Surrogate-model predictions

## diamond cubic Si (Fd-3m), Sb on Si's site next to Se on Si's site
estimated DFT-HSE06 results
pair binding energy (energy cost of separating the pair) for Sb_Si (q = +1) + Se_Si (q = 0) ⇌ (Sb_Si–Se_Si) (q = +1): 0.65 eV

## zincblende ZnSe (F-43m, #216), zinc-vacancy-assisted migration of zinc-site niobium, -1 charge state
surrogate DFT-HSE06 results
migration barrier: 1.7 eV

## quartz (SiO2) (P3221, #154), chromium–fluorine complex (Cr_i–F_i)
ML-DFT-HSE06 results
pair binding energy (energy cost of separating the pair) for Cr_i (q = 0) + F_i (q = -1) ⇌ (Cr_i–F_i) (q = -1): 0.49 eV

## zincblende InP (F-43m, #216), migration of the nitrogen interstitial, -1 charge state
estimated DFT-r2SCAN results
migration barrier: 1.55 eV

## alpha-Al2O3 (R-3c, #167), complex of a magnesium-for-aluminum substitution and vanadium at an interstitial site
surrogate DFT-HSE06 results
remark: shallow levels aren't counted
(−1/−2) charge transition level above the VBM: 7.83 eV

## 2H-MoS2 (P63/mmc, #194), boron–scandium complex (BMo–ScMo)
ML-DFT-HSE06 results
pair binding energy (energy cost of separating the pair) for EF = Ev + Eg/2: 0.27 eV

## HfSiO4 (I41/amd), As on Hf's site next to C on Hf's site
ML-DFT-HSE06 results
remark: shallow levels aren't counted
(−1/−3) charge transition level above the VBM: 4.92 eV

## zircon (ZrSiO4), fluorine–niobium complex (FO–NbSi)
ML-DFT-HSE06 results
remark: shallow levels aren't counted
(0/−1) charge transition level below the CBM: 1.27 eV

## anatase TiO2 (I41/amd, #141), migration of the platinum interstitial, +4 charge state
estimated DFT-r2SCAN results
migration barrier: 1.73 eV

## wurtzite BeO (P63mc, #186), iron–vacancy complex (FeBe–VBe)
estimated DFT-HSE06 results
pair binding energy (energy cost of separating the pair) for Fe_Be (q = -1) + V_Be (q = -2) ⇌ (Fe_Be–V_Be) (q = -3): -0.69 eV

## fcc Ir (Fm-3m, #225), migration of the fluorine interstitial
ML-DFT-r2SCAN results
migration barrier: 1.65 eV

## cubic In2O3, tantalum–oxygen complex (Ta_In–O_i)
ML-DFT-HSE06 results
pair binding energy (energy cost of separating the pair) for Ta_In (q = +2) + O_i (q = -2) ⇌ (Ta_In–O_i) (q = 0): 2.27 eV

## monoclinic HfZrO4 (Pc, #7), fluorine–chromium complex (F_O–Cr_i), chemically ordered alloy
ML-predicted DFT-HSE06 results
pair binding energy (energy cost of separating the pair) for F_O (q = +1) + Cr_i (q = -1) ⇌ (F_O–Cr_i) (q = 0): 0.4 eV

## zincite (ZnO), arsenic–hydrogen complex (As_O–H_i)
ML-estimated DFT-HSE06 results
pair binding energy (energy cost of separating the pair) for neutral defects: 2.01 eV

## garnet Y3Al5O12 (Ia-3d, #230), migration of the carbon interstitial, +4 charge state
ML-predicted DFT-r2SCAN results
migration barrier: 1.43 eV

## ZnTe (F-43m), As migration by the interstitial mechanism, zinc-blende, charge +1
ML-DFT-HSE06 results
migration barrier: 0.52 eV